Rough figures, taken from calculations and perturbed at random

- diamond cubic Si in Fd-3m, complex of S on the Si site and the Si vacancy: approximate HSE06 binding energy of the complex formed via S_Si(0) + v_Si(-1) → S_Si–v_Si(-1) 2.87 eV
- alpha-quartz SiO2, Ga on Si's site next to Ge on Si's site: approximate HSE06 fixed-charge binding energy (q = 0) 0.1 eV
- SiGe, ordered as zinc blende (the real alloy is random), P substituting for Ge paired with a Ge vacancy: approximate HSE06 (remark: P_Ge–v_Ge(-1) can rearrange into a lower defect; the host may rearrange around P_Ge–v_Ge(-1); P_Ge–v_Ge can rearrange into a lower defect; v_Ge(-2) can rearrange into a lower defect) energy gain upon P_Ge(+1) + v_Ge(-2) → P_Ge–v_Ge(-1) 1.3 eV
- polar orthorhombic HfO2, Mg on the Hf site next to N on the O site: approximate HSE06 binding energy (positive if they attract) (Mg_Hf(-1) + N_O(+3) → Mg_Hf–N_O(+2)) 3.33 eV